Estimated by a model fitted to DFT

| formula | method | remark | work of separation W$_{sep}$ [J m⁻²] |
|---|---|---|---|
| CaF2-type NiSi$_2$(110)/α-Ti$_3$SiC$_2$(0001) interface | estimated r²SCAN+rVV10 | - | 4.3 |
| cubic AcH$_2$(111)/hexagonal BN(0001) interface | estimated r²SCAN+rVV10 | this method failed a lab check: work of separation | 0.2 |
| hexagonal Pr(0001)/rhombohedral RbSmO$_2$(0001) interface | estimated r²SCAN+rVV10 | this method failed a lab check: work of separation | 0.3 |
| rhombohedral Ge$_4$As$_2$Te$_7$(0001)/rhombohedral Ca$_2$PI(0001) interface | estimated r²SCAN+rVV10 | - | 0.2 |
| P63/mmc Zn(10-10) on P63/m LaBr3(11-20) | estimated r²SCAN+rVV10 | this method failed a lab check: work of separation | 0.3 |
| tetragonal Hf$_3$Si$_2$(100)/monoclinic As$_2$Te$_3$(201) interface | estimated r²SCAN+rVV10 | this method failed a lab check: work of separation | 2.4 |
| Pm-3m PrB6(111) on P63/mmc Al5C3N(0001) | estimated r²SCAN+rVV10 | this method failed a lab check: work of separation | 1.2 |
| MgCu2-type HfMo$_2$(100)/trigonal BaMg$_2$As$_2$(0001) interface | estimated r²SCAN+rVV10 | this method failed a lab check: work of separation | 2.2 |
| Fm-3m Au(111) on P21 HfZrO4(10-2) [ferroelectric hafnia (210)] | estimated r²SCAN+rVV10 | this method failed a lab check: work of separation | 0.9 |
| Fm-3m CoSi2(111) on P3121 IrGe4(0001) | estimated r²SCAN+rVV10 | - | 3 |
| Au(001) on TiN(110) (rock salt structure) | estimated r²SCAN+rVV10 | this method has passed no lab check, and failed one on pairs that react | 2.3 |
| monoclinic Sr$_2$Ru$_3$O$_{10}$(10-1)/tetragonal ZrS(001) interface | estimated r²SCAN+rVV10 | - | 2.5 |
| tetragonal HfH$_2$(101)/tetragonal AgYTe$_2$(100) interface | estimated r²SCAN+rVV10 | this method failed a lab check: work of separation | 1 |
| antifluorite Ir$_2$P(110)/oP$_{10}$-CrB$_4$(100) interface | estimated r²SCAN+rVV10 | - | 4.3 |
| MgCu2-type HfMo$_2$(110)/TaN(10-10) [P-6m2] interface | estimated r²SCAN+rVV10 | - | 3.8 |
| anti-ThCr2Si2-type La$_2$BiO$_2$(101)/rhombohedral Pd$_{20}$Te$_7$(11-20) interface | estimated r²SCAN+rVV10 | - | 1.5 |
| cubic AuZn(100)/orthorhombic BaPdS$_2$(110) interface | estimated r²SCAN+rVV10 | this method failed a lab check: work of separation | 1 |
| hexagonal ScTe(10-13)/hexagonal SrIn$_2$P$_2$(0001) interface | estimated r²SCAN+rVV10 | this method failed a lab check: work of separation | 1.7 |
| Pnma NiSi(011) on R-3m RbLaS2(10-11) | estimated r²SCAN+rVV10 | this method failed a lab check: work of separation | 1.1 |
| tetragonal Mo$_2$N(001)/body-centered cubic Mo(110) interface | estimated r²SCAN+rVV10 | - | 4.3 |
| Cd(0001)–Ni$_2$B(112) interface | estimated r²SCAN+rVV10 | this method has passed no lab check, and failed one on pairs that react | 2.5 |
| Pm-3m VTc(100) on Fm-3m CaO(100) | estimated r²SCAN+rVV10 | this method failed a lab check: work of separation | 1.5 |
| rhombohedral RbLuO$_2$(0001)/cubic Li$_2$Te(111) interface | estimated r²SCAN+rVV10 | - | 0.2 |
| Cu(111)–YB-terminated YB$_2$(11−21) interface | estimated r²SCAN+rVV10 | this method has passed no lab check, and failed one on pairs that react | 2.9 |